Values estimated by a neural network for known or invented materials:

At the ML-r²SCAN level, tetragonal Sr2Pd6As5 (#139) shows a plasma frequency of 4.00 eV. According to ML-r2SCAN+rVV10, Bi(0001) on VSi2(11−21) (C40 structure) (remark: this method failed a lab check) has a work of separation of 0.92 J/m². According to ML-r²SCAN, cubic ScNi2Sn (#225) has a phonon-limited resistivity at 300 K of 39.2 μΩ cm. At the ML-HSE06 on a learned potential's paths level, Va_As migration in tetragonal Sn2BeAs (#122) (path: the easiest) shows a migration barrier of 1.39 eV.